Machine-learning estimates, not calculations

BaMg<sub>2</sub>As<sub>2</sub>(0001) [P-3m1] deposited on KTbS<sub>2</sub>(10-11) [R-3m] by ML-r2SCAN+rVV10 => interfacial work of separation 0.55 J/m^2
sodium tetrafluoroaluminate (010) [Cmcm] deposited on thallium fluoride (100) [Pbcm] by ML-r2SCAN+rVV10 => interfacial work of separation 0.2 J/m^2
zinc sulfide (111)A [F-43m] deposited on antimony triiodide (0001) [R-3] by ML-r2SCAN+rVV10 => interfacial work of separation 0.29 J/m^2
yttrium indium oxide (10-10) [P6<sub>3</sub>cm] deposited on lead sulfide (100) [Fm-3m] by ML-r2SCAN+rVV10 => interfacial work of separation 0.73 J/m^2
Fd-3m NdPt2(111) on P42/mnm MoO2(101) by ML-r2SCAN+rVV10 => interfacial work of separation 3.36 J/m^2
carbon(100) [Fd-3m] deposited on lithium hydroxide (001) [P4/nmm] by ML-r2SCAN+rVV10 => interfacial work of separation 0.46 J/m^2
magnesium diboride (0001) [P6/mmm] deposited on Ni<sub>3</sub>Sn<sub>4</sub>(20-1) [C2/m] by ML-r2SCAN+rVV10 => interfacial work of separation 2.98 J/m^2
Co<sub>2</sub>FeAl(100) [Fm-3m] deposited on palladium(100) [Fm-3m] by ML-r2SCAN+rVV10 => interfacial work of separation 5.28 J/m^2